| compound | space group | theory | imaginary part of the interband dielectric function at 0.75 eV |
|---|---|---|---|
| InNi$_4$Al$_3$ | R$\bar{3}$m | ML-r2SCAN | 6.7 |
| GaB$_3$Sb$_4$ | P2/m | ML-r²SCAN+rVV10 | 5.3 |
| Sr3Cu2 | Cmc21 | ML-r²SCAN+rVV10 | 46.5 |
| PtAuFe | Amm2 | ML-r2SCAN | 42.6 |
| Y$_3$Ge$_2$PdRh$_3$ | Cmcm | ML-r2SCAN | 36.3 |
| Sr2Au4ZnSn3 | P-4m2 | ML-r2SCAN | 30.7 |
| Y$_3$Ge$_4$Cu | C2/m | ML-r2SCAN | 35.2 |
| SrTiCuGe$_3$ | Fmmm | ML-r2SCAN | 28.6 |
| Al3Zn3Co14Ni12 | I-43m | ML-r2SCAN | 46.8 |
| ScNiRuP2 | I-4m2 | ML-r2SCAN | 43.2 |
| Zr$_2$Cr$_3$Ru | P6$_3$/mmc | ML-r2SCAN | 60 |
| La$_3$Ta$_2$As$_2$N$_4$ | I4/mmm | ML-r2SCAN | 0.76 |
| CrCa$_2$TiN | P4/mmm | ML-r2SCAN | 23.9 |
| La$_4$CoAg$_3$ | Pm | ML-r2SCAN | 56 |
| Mg3ZrIr20 | P-1 | ML-r2SCAN | 100 |
| Ca$_2$PdCo$_3$Te$_4$ | P$\bar{4}$m2 | ML-r2SCAN | 19.2 |